# Estimates from a network trained on simulations

formula; symmetry; method; electron effective mass m* [m_e]
Ba2Cr2F9; Pnma; ML-DFT-HSE06; 8.8
Dy3CuSnS7; P63; ML-DFT-r2SCAN; 0.75
CoNiBi2F14; P-421c; ML-r²SCAN+U; 1.20
orthorhombic SrCa2CdF8; Pmmm, #47; ML-DFT-r2SCAN; 0.63
monoclinic KBSe4O12Cl4; Cc, #9; ML-DFT-r2SCAN; 3.9
hexagonal BaZrGePt2O9; P-6c2, #188; ML-DFT-r2SCAN; 3.0
monazite-type YPO4; -; ML-DFT-r2SCAN; 2.09
Ti15SiO32; I-4m2; ML-r²SCAN+U; 1.63